# Properties predicted by machine learning for real and hypothetical materials

| Formula | Symmetry | System | Functional | Remark | Result |
|---|---|---|---|---|---|
| Ag2Ga2Se3S | C2, #5 | - | ML-DFT (r2SCAN) | - | highest thickness coupling coefficient k_t² 0.86 % |
| SmBiTe | P4/nmm, #129 | - | ML-DFT (r2SCAN) | - | DOS(EF) 0.172 per eV per atom |
| CoFeSe3 | P21/m, #11 | - | ML-r²SCAN+rVV10 | - | reflectance at a wavelength of 550 nm 47.8 % |
| a-Hf14.4Si8.6Al5.8Ti5.5O65.7 | - | - | ML-r²SCAN with HSE06's shift | a learned potential made the glass; this method failed a lab check | refractive index at 633 nm 1.911 |
| Ni3Na | Pm-3m, #221 | - | ML-DFT (r2SCAN) | - | reflectance at a wavelength of 650 nm 65.7 % |
| Ba2AcTaO6 | P31c, #159 | - | ML-hybrid DFT (HSE06) | - | R (below Eg) 0.108 |
| Li2Cd3Si3As4O20 | P21/c | - | ML-DFT (r2SCAN) | - | R (below Eg) 0.073 |
| Al2Sc9Sn | P4/mmm, #123 | - | ML-DFT (r2SCAN) | - | interband ε2 at 0.5 eV 56 |
| Mn2SiSe4 | Pnma, #62 | - | ML-r²SCAN+rVV10 | - | me* (DOS) 1.11 m_0 |
| C5H6N6S4 | P-1, #2 | - | ML-r²SCAN+rVV10 | - | VB1–VB2 splitting 0.021 eV |
| BaGdAuSe3 | Cmcm, #63 | - | ML-r²SCAN+rVV10 shifted to the HSE06 gap | - | direct optical absorption onset E_onset at 1 μm⁻¹ 2.33 eV |
| Na2Th(PO4)2 | C2/c, #15 | V_{Na}[0], sodium-rich environment | ML-DFT (r2SCAN) | - | formation energy of the unrelaxed defect 5.5 eV |
| CaSnV2N4 | P-4m2, #115 | - | ML-DFT (r2SCAN) | - | lightness (L*) 64.6 |
| Ni2TaO6 | P42/mnm, #136 | - | ML-DFT (r2SCAN) | - | absolute DOS spin polarization at EF 100.0 % |
| NaCuAsO4 | I-4, #82 | - | ML-DFT (r2SCAN) | - | energy offset of the next same-spin conduction band 2.15 eV |
| Sr2La2O5 | R-3m, #166 | - | ML-r²SCAN, of the electrons alone, at long wavelengths | - | n 1.99 |